A fitted model's guesses for materials that may not exist (not simulated directly)

We ran ML-r²SCAN on SrZn$_4$Zr$_5$ in P4/mmm and found that its absorption cross section per unit volume of a small sphere in water from 700 to 1350 nm is 4.54 μm²/μm³.
We ran ML-r²SCAN on Mg6Sc9In6GaSn2 in Immm and found that its absorption cross section per unit volume of a small sphere in water from 700 to 1350 nm is 4.44 μm²/μm³.
We ran ML-r²SCAN on BeTi$_9$Zn$_2$ in P6$_3$/mmc and found that its absorption cross section per unit volume of a small sphere in water from 700 to 1350 nm is 4.35 μm²/μm³.
When LuPt$_2$Se$_3$ in P$\bar{3}$m1 is calculated with ML-r²SCAN+rVV10, the absorption cross section per unit volume of a small sphere in water from 700 to 1350 nm is 7.86 μm²/μm³.
When AlIr$_2$Sc in R$\bar{3}$m is calculated with ML-r²SCAN, the absorption cross section per unit volume of a small sphere in water from 700 to 1350 nm is 3.58 μm²/μm³.
We ran ML-r²SCAN on Mg5Ba4 in C2/m and found that its absorption cross section per unit volume of a small sphere in water from 700 to 1350 nm is 6.23 μm²/μm³.
We ran ML-r²SCAN on MgMn$_3$Y$_4$ in P4/mmm and found that its absorption cross section per unit volume of a small sphere in water from 700 to 1350 nm is 7.62 μm²/μm³.
When MnScSe$_3$ in C2/m is calculated with ML-r²SCAN, the absorption cross section per unit volume of a small sphere in water from 700 to 1350 nm is 5.63 μm²/μm³.
When PdY$_2$Zn$_2$ in C2/m is calculated with ML-r²SCAN, the absorption cross section per unit volume of a small sphere in water from 700 to 1350 nm is 4.75 μm²/μm³.
When BiGa$_8$Sn$_2$ in C2/m is calculated with ML-r²SCAN, the absorption cross section per unit volume of a small sphere in water from 700 to 1350 nm is 1.65 μm²/μm³.
We ran ML-r²SCAN on AuCaSi$_3$Y in Fmmm and found that its absorption cross section per unit volume of a small sphere in water from 700 to 1350 nm is 6.44 μm²/μm³.
When Al$_2$Au$_6$La in Imma is calculated with ML-r²SCAN, the absorption cross section per unit volume of a small sphere in water from 700 to 1350 nm is 3.62 μm²/μm³.